ML-r2SCAN+rVV10 gives Cu3SbPd2Pt2 (space group #51) an energy of formation of -0.23 eV per atom.
ML-HSE06 gives RbCr(SeO4)2 (space group P-3) a predicted band gap of 4.75 eV.
ML-r2SCAN+rVV10 gives MgLa4Si3O13 (space group #15) an energy of formation of -3.56 eV per atom.
ML-r2SCAN with HSE06's shift predicts that amorphous Si82B9Ge9 oxide (remark: a learned potential made the glass; this method failed a lab check) has a predicted Tauc gap of 6.73 eV.
ML-r2SCAN+rVV10 predicts that monolayer WSi2N4 on In(001) has a unrelaxed work of separation of 0.31 J/m².
ML-r2SCAN+rVV10 with HSE06 band edges gives a bcc Mo (110) contact to α-Bi2Ti4O11 (100) (remark: this method failed a lab check) an electron barrier of 0.46 eV.
ML-r²SCAN predicts that the (10-12) surface of MoTi2C (space group #164) has a surface energy of 2.25 J/m².
ML-r2SCAN+rVV10 predicts that H21C16S2N3O8 (space group #2) has a predicted band gap of 2.74 eV.
ML-r2SCAN+rVV10 gives amorphous Zn49Zr22Sb17W12 oxide (remark: a learned potential made the glass) a density of 5.95 g/cm³.
ML-r²SCAN gives amorphous Ti74Ta18W8 (remark: a learned potential made the glass) a density of 7.94 g/cm³.
ML-HSE06 predicts that InPbCsCl6 (space group #4) has a predicted band gap of 4.58 eV.
ML-r2SCAN+rVV10 with HSE06 band edges predicts that hexagonal GaS (0001) grown on cubic CaO (100), lattice match 2 has a valence offset (film less substrate) of -0.67 eV.
ML-r²SCAN predicts that BiIn2LaTe2O12 (space group #12) has a hole mass of 2.89 m_e.
ML-r2SCAN+U predicts that CoHPO3·H2O (space group #1) has a bulk modulus of 33.5 GPa.
ML-LDA gives the (10-17) surface of F4Te3 (space group R-3m) a surface energy of 0.18 J/m².
ML-r2SCAN+rVV10 with HSE06 band edges predicts that F-43m ZnTe(100) on Pnnm CaBr2(010) has a valence offset (film less substrate) of 2.46 eV.